formula	method	areal energy density of the interface [J/m²]
YPd3 on Si(001)	ML-DFT (r2SCAN)	-0.04
Fe3Pt contact on AlN(10-10)	ML-DFT (r2SCAN)	3.22
ScIr2 contact on CdTe(001)	ML-DFT (r2SCAN)	0.54
Lu3Si5 contact on InGaAs2(001)	ML-DFT (r2SCAN)	0.11
Pb contact on diamond(110)	ML-DFT (r2SCAN)	4.38
Nb3Os on Si(001)	ML-DFT (r2SCAN)	0.39
AuGa on Si(110)	ML-DFT (r2SCAN)	0.73
VCoSi on α-Ga2O3(0001)	ML-DFT (r2SCAN)	0.62
PtSn4 contact on Ge(110)	ML-DFT (r2SCAN)	0.62
CaMg2 contact on ZnO(0001)	ML-DFT (r2SCAN)	-6.41
RhSn2 contact on ZnTe(110)	ML-DFT (r2SCAN)	0.87
YIn on GaN(000-1)	ML-DFT (r2SCAN)	0.36
Hf3Rh5 contact on diamond(111)	ML-DFT (r2SCAN)	3.59
Lu contact on 6H-SiC(000-1)	ML-DFT (r2SCAN)	0.57
FePt on CdSe(000-1)	ML-DFT (r2SCAN)	1.46
Hf5Ga3 contact on AlSb(001)	ML-DFT (r2SCAN)	0.57